The (100) face of Ca2ZnSbN [P4/mmm] was studied in ML-r2SCAN, where its surface energy equals 0.8 J/m2. Within ML-r2SCAN, the (010) surface of Mg2CaMoO6 [P21/c] is found to have a surface energy of 1.0 J/m2.